amorphous Ge0.5Nb0.5O1.37N0.59 on monolayer MoS2 by ML-r²SCAN with hybrid band edges (remark: a learned potential made the glass; this method failed a lab check) → conduction band offset (Ge<sub>0.5</sub>Nb<sub>0.5</sub>O<sub>1.37</sub>N<sub>0.59</sub> relative to MoS<sub>2</sub>) 0.46 eV